Machine-learning estimates, not calculations

According to surrogate r²SCAN+rVV10, the tetragonal MoO2(100)/monoclinic TaON(100) interface (remark: this method failed a lab check: work of separation) has a separation work of 3.16 J m-2. At the surrogate r²SCAN+rVV10 level, the cubic YZn(110)/rhombohedral Ni3C(01-12) interface shows a separation work of 3.77 J m-2. According to surrogate r²SCAN+rVV10, P63/mmc Pt2Si3(0001) on P-3m1 Nd2O3(0001) (remark: this method failed a lab check: work of separation) has a separation work of 1.96 J m-2. At the surrogate r²SCAN+rVV10 level, a film of Al3Sc(111) on fluorite-structured CoSi2(111) (remark: this method has passed no lab check, and failed one on pairs that react) shows an ideal work of separation (W_sep) of 2.7 J m-2. According to surrogate r²SCAN+rVV10, the β′-TaRu(111)/tetragonal CrO2(101) interface has a separation work of 3.7 J m-2. According to surrogate r²SCAN+rVV10, the bcc W(100)/rhombohedral Bi2Te2Se(0001) interface (remark: this method failed a lab check: work of separation) has a separation work of 2.26 J m-2. According to surrogate r²SCAN+rVV10, P63/mmc Co(10-11) on C2/m Sc2Si2O7(110) (remark: this method failed a lab check: work of separation) has a separation work of 0.97 J m-2. At the surrogate r²SCAN+rVV10 level, the fcc Pt(100)/rhombohedral Ni3C(11-23) interface shows a separation work of 4.34 J m-2. According to surrogate r²SCAN+rVV10, the α-SnWO4(010)/rhombohedral Ba3As2O8(0001) interface has a separation work of 0.53 J m-2. According to surrogate r²SCAN+rVV10, a film of Pb(111) on CuAl2-structured Ta2B(101) (remark: this method has passed no lab check, and failed one on pairs that react) has an ideal work of separation (W_sep) of 2.36 J m-2. According to surrogate r²SCAN+rVV10, Fd-3m YRh2(111) on P63/mmc Be(10-10) has a separation work of 3.34 J m-2. At the surrogate r²SCAN+rVV10 level, the orthorhombic CoB(110)/cubic NbO(100) interface shows a separation work of 4.59 J m-2.